Calculated results with some random noise added

[approximate HSE06] hexagonal La2O3 (P-3m1), complex of Zr in place of one La atom and a vacancy on the La site (remark: the host may rearrange around Zr_La–v_La(+1); the host may rearrange around v_La(0)): binding energy (positive if they attract) (Zr_La(+1) + v_La(0) → Zr_La–v_La(+1)) = 0.54 eV
[approximate HSE06] monoclinic ZrO2 (P21/c), interstitial O paired with H at an interstitial site at nearest-neighbour distance: E(+2/+1) − E_VBM = 0.48 eV
[approximate HSE06] YF3, Pd(i) in the 0 charge state, orthorhombic: kinetic barrier to long-range diffusion (along [0 1 0]) = 0.68 eV
[approximate HSE06] polar orthorhombic HfO2, O_i defect and the F-on-O substitution side by side (remark: the host may rearrange around F_O–O_i(0)): binding energy (positive if they attract) (between neutral defects) = 2.86 eV
[approximate HSE06] Ga2O3 (C2/m), Ni interstitial in the +2 charge state, β-phase, unpaired electrons: 2: diffusion barrier (along [0 1 0]) = 0.45 eV
[approximate HSE06] bixbyite In2O3, Ca on In's site (remark: the host may rearrange around Ca_In(+1)): +1/0 thermodynamic level (from VBM) = 0.11 eV
[approximate HSE06] cubic BN, substitutional C on the B site paired with Si substituting for B at nearest-neighbour distance: complex binding energy for total charge 0 = 2.33 eV
[approximate HSE06] hexagonal GaN, vacancy on the Ga sublattice and an empty N lattice site side by side: energy released by the reaction v_Ga(+1) + v_N(+2) → v_Ga–v_N(+3) = 1.87 eV
[approximate HSE06] Hf0.5Zr0.5O2 in hafnia's polar orthorhombic form, with Hf and Zr in alternate (001) planes, Y in place of one Hf atom beside a N_O substitution: energy lowering upon pairing, N_O(+3) + Y_Hf(-1) → N_O–Y_Hf(+2) = 0.4 eV
[approximate HSE06] 4H-SiC, P on the Si site beside N at a C site: energy lowering upon pairing, N_C(+1) + P_Si(+1) + 2 e⁻ → N_C–P_Si(0) = 0.92 eV
[approximate HSE06] alpha-Al2O3 (R-3c), C_O-La_Al pair: charge-conserving binding energy for C_O(-1) + La_Al(0) → C_O–La_Al(-1) = -0.14 eV
[approximate HSE06] silicon, In replacing a Si atom next to a Cu_i interstitial: binding energy for E_F pinned at the conduction band's bottom = 0.68 eV
[approximate HSE06] zinc-blende GaAs, As vacancy (remark: v_As can rearrange into a lower defect): +3/+1 level relative to the VBM = -0.13 eV
[approximate HSE06] 2H-AlN, Si_Al substitution next to a Ti_Al substitution: neutral-state association energy = 1.61 eV
[approximate HSE06] wurtzite ZnO, single Mg atom replacing Zn in the first coordination shell of one N atom in place of a host O atom: transition level above valence band (0/-1) = 2.01 eV
[approximate HSE06] zinc-blende InP, Se_P-V_In complex (remark: Se_P–v_In can rearrange into a lower defect; v_In can rearrange into a lower defect): binding energy of the complex formed via Se_P(+1) + v_In(-1) → Se_P–v_In(0) = 1.05 eV
[approximate r2SCAN] bixbyite Sc2O3, interstitial H atoms in the +1 charge state: kinetic barrier to long-range diffusion (in all three dimensions) = 1.15 eV
[approximate HSE06] α-quartz SiO2, Ga on the Si sublattice directly beside one H atom in an interstitial position: +1/0 level relative to the VBM = 0.59 eV
[approximate HSE06] 2H-MoS2 (P63/mmc), C_S substitution next to a F_S substitution: stabilization energy of the pair in C_S(0) + F_S(0) → C_S–F_S(0) = 0.93 eV
[approximate r2SCAN] ZnS (F-43m), Mo interstitial [+3], zinc-blende, unpaired electrons: 3: long-range migration barrier (in all three dimensions) = 1.51 eV